Surrogate-model predictions

compound, theory, remark, result
trigonal SiO2(01-11) grown on Sm2O2S(0001), estimated r²SCAN+rVV10, -, work of separation per unit area 2.33 J/m2
HoRh(110) grown on Hf3AlN(021), estimated r²SCAN+rVV10, -, work of separation per unit area 3.3 J/m2
Cr(110) grown on Cs2PtCl6(110), estimated r²SCAN+rVV10, this method failed a lab check: work of separation, work of separation per unit area 1.91 J/m2
Ba(110) on Sn-ended CaSnO3(010) (orthorhombic perovskite structure), estimated r²SCAN+rVV10, this method failed a lab check: a work of adhesion's change between two substrates, interface separation energy 3.11 J/m2
PdCu3(111) grown on Ta5N6(0001), estimated r²SCAN+rVV10, -, work of separation per unit area 2.87 J/m2
PdTe(10-10) grown on Cr5B3(101), estimated r²SCAN+rVV10, -, work of separation per unit area 2.7 J/m2
Fm-3m Pt(100) on P4/nmm SrHCl(001), estimated r²SCAN+rVV10, this method failed a lab check: work of separation, work of separation per unit area 0.8 J/m2
CoSn(20-21) grown on AuZn(110), estimated r²SCAN+rVV10, -, work of separation per unit area 2.04 J/m2